Crystal & Symmetry & Case & Theory & Remark & Result \\
\hline
amorphous Bi$_{2}$O$_{3}$-GeO$_{2}$-TiO$_{2}$ (molar ratio 33.3:50.7:16) & - & - & ML-r2SCAN+rVV10 & a learned potential made the glass & formation energy E$_{f}$ -1.75 eV per atom \\
ScZrS$_{2}$ & R$\bar{3}$m & - & ML-r2SCAN+rVV10 & - & estimated band gap 0.00 eV \\
Co2NbSn & Pmma & (010) surface & ML-RPBE & - & *CO adsorption energy ΔE from RPBE -1.04 eV \\
amorphous Si$_{0.67}$Mg$_{0.33}$O$_{1.19}$N$_{0.32}$ & - & - & an ML model of a learned potential & - & ρ$_{mass}$ 2.63 g/cm^3 \\
Cu & I4/mmm & dilute Ti solute & ML-r2SCAN & - & impurity solution energy relative to its pure element 0.22 eV \\
amorphous Al$_{2}$O$_{3}$-TiO$_{2}$-La$_{2}$O$_{3}$ (molar ratio 44.4:41.3:14.3) & - & - & ML-r2SCAN+rVV10 & a learned potential made the glass & formation energy E$_{f}$ -3.38 eV per atom \\
C$_{3}$H$_{8}$INO$_{2}$ & P2$_{1}$/c & - & ML-r2SCAN+rVV10 & - & electron effective mass 4.1 m0 \\
Hf$_{6}$Cd$_{4}$Tl$_{2}$Ga$_{3}$ & Pma2 & - & ML-LDA & - & shear modulus G 48.4 GPa \\
Sn$_{4}$Ge$_{6}$Sb$_{5}$As$_{6}$P$_{4}$I$_{5}$ & P$\bar{1}$ & (0 1 0) face & ML-r2SCAN+rVV10 & - & ionization potential (IP) 4.99 eV \\
CrAsO4 & Imma & (100) surface & ML-r2SCAN & - & ionization potential (IP) 7.15 eV \\
Na$_{8}$Mn$_{3}$ZnSn$_{4}$O$_{16}$ & Pc & - & ML-r2SCAN & - & effective hole mass 14.7 m0 \\
RhHoO2F2 & P-4m2 & neutral Rh vacancy, Rh-rich & ML-r2SCAN & - & defect formation enthalpy ΔH$_{f}$ 1.53 eV \\
La$_{3}$In$_{4}$Bi$_{2}$Pd$_{6}$ & C2/m & - & ML-r2SCAN & - & estimated band gap 0.00 eV \\
Fe$_{63}$Co$_{22}$W$_{15}$ glass & - & - & ML-r2SCAN & a learned potential made the glass; the modulus is about 15% above a fully relaxed glass's & E 167 GPa \\
Cd(10$\bar{1}$0) contact to single-layer PtS$_{2}$ & - & - & ML-r2SCAN+rVV10 with HSE06 band edges & this method failed a lab check & n-type Schottky barrier 0.72 eV \\
Rb$_{5}$LiNiSi$_{2}$O$_{8}$ & C2/c & for T = 300 K & ML-r2SCAN+U & - & isotopically pure lattice thermal conductivity 0.84 W/m-K \\
amorphous Zr$_{74}$N$_{18}$Ti$_{8}$ & - & - & ML-r2SCAN & a learned potential made the glass & formation energy E$_{f}$ -0.52 eV per atom \\
MgMnCr$_{4}$Se$_{8}$ & Pmm2 & - & ML-HSE06 & - & estimated band gap 0.82 eV \\
GaGeSiP & Cc & cobalt replacing phosphorus & ML-HSE06 & further charges may be stable & transition level ε(-/0) measured from the VBM 0.43 eV \\
Ge$_{5}$H$_{5}$CoN$_{5}$O$_{3}$ & P$\bar{1}$ & (2 1 2) face, from the bulk band edges & ML-r2SCAN+rVV10 & - & ionization potential (IP) 5.21 eV \\
Ir$_{66}$B$_{18}$Al$_{16}$ glass & - & - & ML-r2SCAN & a learned potential made the glass; the modulus is about 15% above a fully relaxed glass's & E 175 GPa \\
HgGa$_{4}$Sb$_{4}$Te & R3m & chromium replacing gallium & ML-DD-RSH-CAM & further charges may be stable & transition level ε(0/+) measured from the VBM 0.01 eV \\
film of cubic Pd(111) on orthorhombic Zn$_{2}$SnO$_{4}$(101) [spinel (111)] & - & - & ML-r2SCAN+rVV10 & this method failed a lab check & W$_{sep}$ 1.65 J m⁻² \\
TlCu$_{2}$NbS$_{4}$ & Ama2 & vacancy on the copper sublattice, at the chemical potential limit most favorable to the defect & ML-r2SCAN with HSE06 band edges & further charges may be stable & formation energy with the Fermi level at midgap 0.07 eV \\
PbAs$_{2}$Te$_{4}$ & P2$_{1}$/m & - & ML-r2SCAN+rVV10 & - & electron effective mass 0.215 m0 \\
LiSbO3 & I41 & (100) surface & ML-r2SCAN & - & surface formation energy 1.12 J m⁻² \\
Rb$_{3}$CdGa$_{3}$Se$_{7}$ & C2/c & (0 1 0) face & ML-r2SCAN & - & ionization potential (IP) 4.68 eV \\
Sr$_{3}$Cu$_{3}$(PO$_{4}$)$_{4}$ & C2/c & - & ML-HSE06 & - & high-frequency dielectric constant ε$_{∞}$ 2.87 \\
Hf$_{3}$VPt$_{8}$ & P3m1 & (01$\bar{1}$2) face & ML-RPBE & - & nitrogen adsorption energy calculated with the RPBE functional -1.12 eV \\
CaSnGe$_{2}$O$_{6}$ & C2/c & - & ML-HSE06 & - & high-frequency dielectric constant ε$_{∞}$ 3.64 \\
W(100) (Im$\bar{3}$m)/tetragonal BaZrN$_{2}$(001) stack & - & - & ML-r2SCAN+rVV10 with HSE06 band edges & this method failed a lab check & n-type Schottky barrier -0.09 eV \\
Na4WSe4S & P21/c & - & ML-r2SCAN+rVV10 and HSE06 & - & static k value 7.8 \\